Surrogate-model predictions

| Compound | Symmetry | Case | Theory | Result |
|---|---|---|---|---|
| β-Ga2O3 | C2/m | Na on Ga's site next to Sn on Ga's site | ML-HSE06 | pairing energy (positive = bound) for neutral pair from neutral constituents 3.57 eV |
| hexagonal BN | - | copper interstitial adjacent to a calcium-on-boron substitution | estimated HSE06 | pairing energy (positive = bound) for Fermi energy at the conduction band edge 0.39 eV |
| wurtzite GaN | - | missing gallium atom adjacent to a niobium-on-gallium substitution | ML-predicted HSE06 | pairing energy (positive = bound) for Nb_Ga (q = +2) + v_Ga (q = -1) -> (Nb_Ga-v_Ga) (q = +1) 1.98 eV |
| CuAu-I ordered InGaAs2 | No. 115 | phosphorus-on-arsenic substitution adjacent to a beryllium-on-gallium substitution, an ordered alloy | estimated HSE06 | pairing energy (positive = bound) for Fermi energy at the valence band edge -0.02 eV |
| InGaZnO4 | No. 10 | indium-on-zinc antisite adjacent to a germanium-on-indium substitution, an ordered alloy | ML-predicted HSE06 | pairing energy (positive = bound) for neutral pair from neutral constituents -0.26 eV |
| Ge-I | - | antimony on a lattice site adjacent to carbon on a lattice site | ML-predicted HSE06 | pairing energy (positive = bound) for neutral pair from neutral constituents 0.06 eV |
| 2H-MoS2 | P63/mmc | B on Mo's site next to interstitial H | surrogate HSE06 | pairing energy (positive = bound) for Fermi energy at the valence band edge 1.24 eV |
| monoclinic ZrO2 | No. 14 | strontium-on-zirconium substitution adjacent to a sodium-on-zirconium substitution | surrogate HSE06 | pairing energy (positive = bound) for Na_Zr (q = -1) + Sr_Zr (q = 0) -> (Na_Zr-Sr_Zr) (q = -1) 1.36 eV |